Machine-learning estimates, not calculations

[estimated HSE06] beta-Si3N4 (P63/m), single As atom replacing N directly beside Na at a site normally held by Si: binding energy (positive if they attract) (As_N(+1) + Na_Si(0) → As_N–Na_Si(+1)) = 4.32 eV
[estimated HSE06] diamond, interstitial Be next to interstitial H: neutral complex dissociation energy = 2.39 eV
[estimated HSE06] bulk 2H-MoS2, complex of a Ba atom occupying a Mo site and substitutional Hf on the Mo sublattice: pair binding energy for a Fermi level at the valence band's top = 1.01 eV
[ML-estimated HSE06] HfZrO4 (Pc), nearest-neighbor pair of an extra, interstitial F atom and Si at an O site, an ordered alloy: binding energy (attraction positive) for Si_O(+2) + F_i(-1) → Si_O–F_i(+1) = 1.65 eV
[ML-estimated HSE06] silicon, Te_Si-Mn_i pair: energy gain upon Te_Si(+1) + Mn_i(+1) → Te_Si–Mn_i(+2) = 0.26 eV
[ML-predicted HSE06] beta-Ga2O3, interstitial C next to interstitial Co: binding energy associated with C_i(+1) + Co_i(+2) → C_i–Co_i(+3) = -0.59 eV
[estimated HSE06] zinc-blende GaAs (F-43m), Cd_Ga-Li_i complex: fixed-charge binding energy for Cd_Ga(-1) + Li_i(+1) → Cd_Ga–Li_i(0) = 0.42 eV
[surrogate HSE06] monoclinic ZrO2, Nb substituting for Zr as a nearest neighbour of a single Ti atom replacing Zr: binding energy in the neutral charge state = 0.36 eV